YAg3S3 (P3), at 300 K by ML-r²SCAN → heat-capacity-weighted anharmonic linewidth (% of frequency) 7.90
RaBPO5 (P3221, trigonal) by ML-r²SCAN → energy separation between the two lowest conduction bands 1.38 eV
uranyl sulfate (P-1, triclinic) by ML-r2SCAN shifted to the HSE06 gap → index of refraction n for 589 nm light 1.81
Y3Sb3Ga8 (Immm, orthorhombic) by ML-r²SCAN → elastic stiffness C12 52 GPa
Nb3VFe2O12 (R3) by ML-r²SCAN → transverse speed of sound 3.59 km s⁻¹
SrMnCl5 (C2/c, monoclinic) by ML-r2SCAN+U → θ_Debye 214 K
BiGaO2Se (P4mm, tetragonal) by ML-r²SCAN → mean acoustic wave velocity 2.58 km s⁻¹
DyFe4B (P6/mmm, hexagonal) by ML-r²SCAN → unscreened intraband plasma energy 3.42 eV